Surrogate-model predictions

wurtzite GaN [P63mc], nearest-neighbour configuration of the F_N substitutional defect and the Cl interstitial
functional: ML-HSE06
binding energy of the neutral pair: 2.29 eV